{"formula": "Ca9Ac3Al5N16", "sg": "P63/mmc", "xc": "ML-r2SCAN, quasi-harmonic to first order", "αV/3 at 300 K (r2SCAN) [10⁻⁶/K]": 8.9}
{"formula": "Re₂OBr₈", "sg": "P-1", "xc": "ML-r²SCAN", "αV/3 at 300 K [10⁻⁶/K]": 22.8}
{"formula": "Al₆Ag₆Pb₂S₇O₉", "sg": "Pnma", "xc": "ML-r²SCAN", "αV/3 at 300 K [10⁻⁶/K]": 8.5}
{"formula": "Sr₂CaNi₇B₂", "sg": "R-3m", "xc": "ML-r2SCAN, quasi-harmonic to first order", "αV/3 at 300 K (r2SCAN) [10⁻⁶/K]": 12.5}
{"formula": "Y₂CdO", "sg": "Cmcm", "xc": "ML-r2SCAN, quasi-harmonic to first order", "αV/3 at 300 K (r2SCAN) [10⁻⁶/K]": 12.3}
{"formula": "HfSn₂N₄", "sg": "Fd-3m", "xc": "ML-r2SCAN, quasi-harmonic to first order", "αV/3 at 300 K (r2SCAN) [10⁻⁶/K]": 4.0}
{"formula": "Sc₂MnFe₈Si₆Ir₄", "sg": "I-4", "xc": "ML-r2SCAN, quasi-harmonic to first order", "αV/3 at 300 K (r2SCAN) [10⁻⁶/K]": 8.5}
{"formula": "tetragonal Y₂Ge₂O₇", "xc": "ML-r²SCAN", "αV/3 at 300 K [10⁻⁶/K]": 4.2}
{"formula": "Ta₆VPt", "sg": "Pm-3", "xc": "ML-r2SCAN, quasi-harmonic to first order", "αV/3 at 300 K (r2SCAN) [10⁻⁶/K]": 5.9}
{"formula": "Hf3SiC2", "sg": "P63/mmc", "xc": "ML-r²SCAN", "αV/3 at 300 K [10⁻⁶/K]": 6.5}
{"formula": "CaRh₆Si₃S", "sg": "P-6m2", "xc": "ML-r2SCAN, quasi-harmonic to first order", "αV/3 at 300 K (r2SCAN) [10⁻⁶/K]": 9.1}
{"formula": "Ba₇PtAg₄", "sg": "Cm", "xc": "ML-r2SCAN, quasi-harmonic to first order", "αV/3 at 300 K (r2SCAN) [10⁻⁶/K]": 17.7}
{"formula": "LaB2", "sg": "P6/mmm", "xc": "ML-r2SCAN, quasi-harmonic to first order", "αV/3 at 300 K (r2SCAN) [10⁻⁶/K]": 8.1}
{"formula": "YNi₅", "sg": "P6/mmm", "xc": "ML-r²SCAN", "αV/3 at 300 K [10⁻⁶/K]": 10.6}
{"formula": "NiSi", "sg": "P2₁3", "xc": "ML-r²SCAN", "αV/3 at 300 K [10⁻⁶/K]": 13.7}
{"formula": "WCoBi₂", "sg": "Pmmm", "xc": "ML-r²SCAN", "αV/3 at 300 K [10⁻⁶/K]": 13.9}
{"formula": "GdBO3", "sg": "Pnma", "xc": "ML-r2SCAN, quasi-harmonic to first order", "αV/3 at 300 K (r2SCAN) [10⁻⁶/K]": 9.5}
{"formula": "Mg₈Ti₃Ta₅Al₁₂", "sg": "R-3", "xc": "ML-r2SCAN, quasi-harmonic to first order", "αV/3 at 300 K (r2SCAN) [10⁻⁶/K]": 10.8}
{"formula": "Mg₄Ir₂Pd", "sg": "R-3m", "xc": "ML-r2SCAN, quasi-harmonic to first order", "αV/3 at 300 K (r2SCAN) [10⁻⁶/K]": 11.5}
{"formula": "NiFe₂O₄", "sg": "I-42d", "xc": "ML-r2SCAN+U", "αV/3 at 300 K [10⁻⁶/K]": 4.4}
{"formula": "PtTaMn3Co", "sg": "P213", "xc": "ML-r2SCAN, quasi-harmonic to first order", "αV/3 at 300 K (r2SCAN) [10⁻⁶/K]": 10.4}
{"formula": "Zr₃Ga₃C", "sg": "Fd-3m", "xc": "ML-r²SCAN", "αV/3 at 300 K [10⁻⁶/K]": 9.7}
{"formula": "BaCaLa₄Be₂O₁₀", "sg": "P1", "xc": "ML-r2SCAN, quasi-harmonic to first order", "αV/3 at 300 K (r2SCAN) [10⁻⁶/K]": 11.8}
{"formula": "Sc₂CdFe", "sg": "Pmmn", "xc": "ML-r2SCAN, quasi-harmonic to first order", "αV/3 at 300 K (r2SCAN) [10⁻⁶/K]": 12.7}
{"formula": "RuP₄", "sg": "C2/c", "xc": "ML-r²SCAN", "αV/3 at 300 K [10⁻⁶/K]": 5.2}
{"formula": "PtSe₂", "sg": "Pbca", "xc": "ML-r2SCAN+rVV10", "αV/3 at 300 K [10⁻⁶/K]": 7.4}
{"formula": "Mn4IrO6", "sg": "R-3c", "xc": "ML-r²SCAN", "αV/3 at 300 K [10⁻⁶/K]": 9.9}
{"formula": "Ba₂AgZn₂", "sg": "C2/m", "xc": "ML-r²SCAN", "αV/3 at 300 K [10⁻⁶/K]": 20.0}
{"formula": "MgZr₂O₅", "sg": "Cmcm", "xc": "ML-r2SCAN, quasi-harmonic to first order", "αV/3 at 300 K (r2SCAN) [10⁻⁶/K]": 5.7}
{"formula": "Co₃Ag", "sg": "Pm-3m", "xc": "ML-r²SCAN", "αV/3 at 300 K [10⁻⁶/K]": 14.6}
{"formula": "V₈Ge", "sg": "I4/mmm", "xc": "ML-r2SCAN, quasi-harmonic to first order", "αV/3 at 300 K (r2SCAN) [10⁻⁶/K]": 8.6}
{"formula": "TiVIr₂", "sg": "P4/mmm", "xc": "ML-r²SCAN", "αV/3 at 300 K [10⁻⁶/K]": 7.6}